Predictions of a model fitted to DFT for possibly hypothetical materials (not simulated directly):

ML-r2SCAN+rVV10 gives N10I10V [Cccm] a DOS effective mass md* of the conduction band of 3 m_0.
ML-r2SCAN+rVV10 predicts that Ga2GeTe [I-42d, #122] has a DOS effective mass md* of the conduction band of 0.07 m_0.